# ML estimates (not first-principles results)

We ran ML-HSE06+SOC on the Cd₀.₉₃₇₅Mg₀.₀₆₂₅Se₀.₅₆₂₅Te₀.₄₃₇₅–ZnCdTe (81.25% Zn) heterointerface, strained to In₀.₁₂₅Al₀.₈₇₅Sb (001) (remark: this method failed a lab check) and found that its band offset CBM(Zn₀.₈₁₂₅Cd₀.₁₈₇₅Te) − CBM(Cd₀.₉₃₇₅Mg₀.₀₆₂₅Se₀.₅₆₂₅Te₀.₄₃₇₅) is 0.86 eV.

We ran ML-r²SCAN+rVV10 with HSE06 band edges on the NaTl-type LiGa (110)/cubic InP (110) interface (remark: this method failed a lab check) and found that its Ec − EF at the interface is 0.13 eV.

When the hexagonal TaS₂ (0001)/anti-bixbyite Mg₃P₂ (110) interface is calculated with ML-r²SCAN+rVV10 with HSE06 band edges (remark: this method failed a lab check), the Ec − EF at the interface is 1.17 eV.

When tetragonal trivanadium silicide (101) [P4₂/n] is calculated with ML-DFT (r2SCAN), the specific surface energy is 2.57 J/m2.

When GaPO₄ (011̄2) with a Cu₃Au (111) overlayer is calculated with ML-r²SCAN+rVV10 with HSE06 band edges, the Ec − EF at the interface is 2.58 eV.

We ran ML-DFT (r2SCAN) on Al and In on each other's sites in In7AlAs8 [F-43m] (charge: 0) and found that its close anti-site pair energy is -0.15 eV.

When amorphous W-doped SiO₂ (9 cation % W) is calculated with ML-r²SCAN+rVV10 (remark: a learned potential made the glass), the Young's modulus E is 62 GPa.

We ran ML-hybrid DFT (HSE06) on ZnMnAl4S8 [P-4] and found that its predicted energy gap is 3.92 eV.

When a dilute Pd solute in cubic copper [Fm3̄m] is calculated with ML-DFT (r2SCAN), the solution enthalpy referenced to the pure solute element is -0.33 eV.

We ran ML-r²SCAN+rVV10 with HSE06 band edges on a trigonal BeF₂ (101̄0)/cubic AgBr (100) junction and found that its band offset VBM(BeF₂) − VBM(AgBr) is -5.50 eV.

We ran ML-DFT (PBEsol) on triclinic Li₃MgTaO₅ [P1̄] and found that its shear elastic modulus is 74 GPa.

When the cubic SrPd₂ (110)/cubic LaAlO₃ (110) interface is calculated with ML-r²SCAN+rVV10 with HSE06 band edges (remark: this method failed a lab check), the Ec − EF at the interface is 1.28 eV.